Approximate values: calculated results with some random noise added.

Turning to C on O's site next to interstitial H in HfZrO4 (Pc, an ordered alloy), the approximate HSE binding energy of the complex (neutral pair from neutral constituents, isolated defects minus complex) amounts to about 3.44 eV.
The table lists the approximate r²SCAN average segregation energy per defect for a Σ13(134) grain boundary in rhodium with silicon segregated to interstitial site 1 as about -1.5 eV.
Using approximate r2SCAN with HSE06 band edges, we find that the electron Schottky barrier for La4Rh3 on GaAs(001) (remark: this method failed its lab check) is about -0.12 eV.
This section concerns a vacancy of Be next to a vacancy of O in wurtzite BeO (P63mc), whose (+2/+1) CTL below the CBM in approximate HSE is about 8.45 eV.
System: Ga replacing Al paired with the N self-interstitial in wurtzite AlN; functional: approximate HSE; metastable (-2/-3) CTL below the CBM: 0.93 eV.
The approximate r²SCAN energy difference (Ga site in the 3rd atomic plane of GaN minus main interface site) for substitutional In on the Al or Ga site at the Al0.25Ga0.75N/GaN(0001) heterointerface (2.85×10¹⁴ per cm²) is 0.04 eV.
